Cu₂NiWS₆ (space group P1) was studied in ML-r2SCAN+rVV10, where its E_form equals -0.4 eV atom⁻¹.

Within ML-r2SCAN+rVV10 with HSE06 band edges, Be(0001)/LaOBr(001) is found to have an n-SBH of 2.7 eV.

amorphous Se56Ta34Sc10 oxide was studied in ML-r2SCAN (remark: a learned potential made the glass), where its ΔE_form equals -2.2 eV atom⁻¹.

Within ML-HSE06, Tb₃OsCl₃ (space group P2₁/m) (remark: 4f levels left out) is found to have a predicted Eg of 0.1 eV.